Within ML-r2SCAN with HSE06 band edges, a Cu monovacancy in Cu₂CdSiSe₄ (P4̄2m) (optimal growth conditions for forming the defect) (remark: further charges may be stable) is found to have a midgap formation energy of 0.10 eV.
Within ML-r2SCAN+rVV10 with HSE06 band edges, a H interstitial in indium monophosphide (F4̄3m) (optimal growth conditions for forming the defect) (remark: further charges may be stable) is found to have a midgap formation energy of 1.60 eV.
Within an ML model of the study of a defect (r2SCAN, against HSE06's band edges), a Na interstitial in CdHfN₂ (R3̄m) (remark: further charges may be stable) is found to have an energy of formation of the defect with the Fermi energy at the gap centre, in the growth limit that favours it of 3.41 eV.
Within ML-r2SCAN with HSE06 band edges, an O monovacancy in Be₄O₃Se (Fmm2) (optimal growth conditions for forming the defect) (remark: further charges may be stable) is found to have a midgap formation energy of 2.06 eV.
A H interstitial in BaLa₂Sc₂O₇ (P4₂/mnm) (optimal growth conditions for forming the defect) was studied in ML-r2SCAN with HSE06 band edges (remark: further charges may be stable), where its midgap formation energy equals 0.90 eV.
Within an ML model of the study of a defect (r2SCAN+rVV10, against HSE06's band edges), interstitial As in CdCInI (Pmma) (remark: further charges may be stable) is found to have an energy of formation of the defect with the Fermi energy at the gap centre, in the growth limit that favours it of 2.65 eV.
Within ML-r2SCAN+rVV10 with HSE06 band edges, Sn on the Zr site in zirconium disulphide (P3̄m1) (optimal growth conditions for forming the defect) (remark: further charges may be stable) is found to have a midgap formation energy of 0.41 eV.
Within ML-r2SCAN with HSE06 band edges, a Sb monovacancy in MgSiSb₂ (Pna2₁) (optimal growth conditions for forming the defect) (remark: further charges may be stable) is found to have a midgap formation energy of 2.25 eV.
A Ti monovacancy in Ti₆SnCl₉O₁₀ (Cc) (optimal growth conditions for forming the defect) was studied in ML-r2SCAN with HSE06 band edges (remark: further charges may be stable), where its midgap formation energy equals 4.00 eV.
A Cu interstitial in SrSiN₂ (R3̄m) (optimal growth conditions for forming the defect) was studied in ML-r2SCAN with HSE06 band edges (remark: further charges may be stable), where its midgap formation energy equals 2.99 eV.
Within ML-r2SCAN with HSE06 band edges, an O interstitial in α-lithium aluminum hexafluoride (optimal growth conditions for forming the defect) (remark: further charges may be stable) is found to have a midgap formation energy of 3.36 eV.
Within an ML model of the study of a defect (r2SCAN, against HSE06's band edges), a H interstitial in B₆O₃N₄ (P6̄2m) (remark: further charges may be stable) is found to have an energy of formation of the defect with the Fermi energy at the gap centre, in the growth limit that favours it of 2.24 eV.